Predictions of a model fitted to DFT for known or invented materials (not calculations).

BaIr4In6 (I-42m) by ML-r2SCAN → shear modulus G 36.4 GPa